Estimates for ideal, clean interfaces

| formula | functional | remark | result |
|---|---|---|---|
| monoclinic As$_{2}$S$_{3}$(010) on top of hexagonal WS$_{2}$(0001) | ML-predicted r2SCAN+rVV10 | - | separation work 0.27 J/m² |
| cubic ZrRu(100) on top of cubic Sc$_{3}$InN(110) | ML-predicted r2SCAN+rVV10 | - | separation work 3.27 J/m² |
| hexagonal Cd(0001) on top of rhombohedral CdCl$_{2}$(0001) | ML-predicted r2SCAN+rVV10 | this method failed a lab check: work of separation | separation work 0.28 J/m² |
| cubic ThN(100) on top of cubic Pd(110) | ML-predicted r2SCAN+rVV10 | - | separation work 3.81 J/m² |
| tetragonal Mo$_{5}$Si$_{3}$(100) on top of cubic Al(111) | ML-predicted r2SCAN+rVV10 | - | separation work 3.79 J/m² |
| cubic ScPt(110) on top of cubic IrSb$_{3}$(110) | ML-predicted r2SCAN+rVV10 | this method failed a lab check: work of separation | separation work 2.05 J/m² |
| hexagonal MoSe$_{2}$(0001) on top of cubic CdS(110) | ML-predicted r2SCAN+rVV10 | - | separation work 0.28 J/m² |
| tetragonal FePt(101) on top of cubic PrMg(111) | ML-predicted r2SCAN+rVV10 | - | separation work 3.41 J/m² |
| F-43m CdTe(110) on Fm-3m SnTe(110) | ML-predicted r2SCAN+rVV10 | - | separation work 0.59 J/m² |
| orthorhombic Nb$_{3}$B$_{4}$(101) on top of orthorhombic CuSe$_{2}$(010) | ML-predicted r2SCAN+rVV10 | - | separation work 3.1 J/m² |
| cubic RbBr(100) on top of cubic ZnSe(110) | ML-predicted r2SCAN+rVV10 | - | separation work 0.24 J/m² |
| Co(0001) on Ni2Si(101) (Co2Si structure) | ML-predicted r2SCAN+rVV10 | this method has passed no lab check, and failed one on pairs that react | ideal work of separation (W$_{sep}$) 4.16 J/m² |